Predictions of a model fitted to DFT for materials that may not exist.

With ML-r2SCAN, we obtain for Ba8Ni2Au (C2/m, No. 12) a bulk modulus of 10.8 GPa.